Neural-network predictions for materials that may not exist (not calculations)

Po2NiRhGe2 [P-4m2]; ML-r2SCAN meta-GGA; saturation magnetic polarisation Js: 0.018 T